Task: estimate the ML-r²SCAN+rVV10 result for amorphous Ge40As34Se26 (remark: a learned potential made the glass).
Answer: formation energy 0.00 eV/atom

Task: estimate the ML-r²SCAN result for amorphous Mo59Ni30Nb11 (remark: a learned potential made the glass; the modulus is about 15% above a fully relaxed glass's).
Answer: Young's modulus 160 GPa